Surrogate-model predictions

ML-predicted r2SCAN+rVV10 predicts that Bi2Se3O10(100) on top of Bi2O3(10-1) has a work of separation of 0.58 J/m².
ML-predicted r2SCAN+rVV10 gives CoSn(10-10) on top of Ta5N6(10-10) a work of separation of 3.25 J/m².
ML-predicted r2SCAN+rVV10 predicts that NiGe(001) on top of PtS(101) (remark: this method failed a lab check: work of separation) has a work of separation of 1.84 J/m².
ML-predicted r2SCAN+rVV10 predicts that Pt3Sn(111) bonded to TaC(001) (rock salt structure) (remark: this method has passed no lab check, and failed one on pairs that react) has a work of separation of 2.52 J/m².
ML-predicted r2SCAN+rVV10 gives MgO(100) on top of PbCl2(101) a work of separation of 0.34 J/m².
ML-predicted r2SCAN+rVV10 predicts that SnF3(100) on top of TmOI(001) has a work of separation of 0.16 J/m².
ML-predicted r2SCAN+rVV10 gives KF(100) on top of RuS2(100) a work of separation of 0.4 J/m².
ML-predicted r2SCAN+rVV10 predicts that LaCd(100) on top of RbSmS2(11-20) (remark: this method failed a lab check: work of separation) has a work of separation of 1.41 J/m².
ML-predicted r2SCAN+rVV10 gives MnPt(110) on top of Mo2C(101) a work of separation of 3.67 J/m².
ML-predicted r2SCAN+rVV10 gives Im-3m W(111) on P6/mmm SrAg5(10-10) a work of separation of 2.76 J/m².
ML-predicted r2SCAN+rVV10 gives SrHg(111) on top of LaRu2(111) a work of separation of 2.02 J/m².
ML-predicted r2SCAN+rVV10 predicts that P21/c Pt5Se4(001) on I-42d CdSiAs2(110) (remark: this method failed a lab check: work of separation) has a work of separation of 0.87 J/m².
ML-predicted r2SCAN+rVV10 gives CoAl(110) bonded to ZrN(001) (rock salt structure) (remark: this method has passed no lab check, and failed one on pairs that react) a work of separation of 2.75 J/m².
ML-predicted r2SCAN+rVV10 gives MgTe2(100) on top of Y2Ge2O7(001) a work of separation of 1.1 J/m².
ML-predicted r2SCAN+rVV10 gives YScO3(001) on top of AgBr(100) a work of separation of 0.78 J/m².
ML-predicted r2SCAN+rVV10 gives LaRh(010) on top of TiS2(0001) (remark: this method failed a lab check: work of separation) a work of separation of 1.88 J/m².
ML-predicted r2SCAN+rVV10 predicts that La2GeI2(0001) on top of BaHBr(001) has a work of separation of 0.18 J/m².
ML-predicted r2SCAN+rVV10 gives SmRh(111) on top of Pt3Si(11-1) a work of separation of 3.55 J/m².
ML-predicted r2SCAN+rVV10 gives Rh(001) bonded to Al-terminated Ta2AlC(0001) (211 MAX structure) (remark: this method has passed no lab check, and failed one on pairs that react) a work of separation of 5.67 J/m².
ML-predicted r2SCAN+rVV10 predicts that Pnma SrRuO3(100) on Pm-3m VIr3(110) has a work of separation of 3.59 J/m².
ML-predicted r2SCAN+rVV10 predicts that P63/mmc Mg(0001) on Pm-3m Pd3Sn(100) has a work of separation of 3.45 J/m².
ML-predicted r2SCAN+rVV10 gives I4/mmm Pa(101) on Fm-3m ThN(100) a work of separation of 3.09 J/m².
ML-predicted r2SCAN+rVV10 gives Fm-3m ErAs(100) on Fm-3m RbI(100) (remark: this method failed a lab check: work of separation) a work of separation of 0.32 J/m².
ML-predicted r2SCAN+rVV10 gives Ba2ZnSb2(010) on top of Bi12SiO20(100) a work of separation of 0.97 J/m².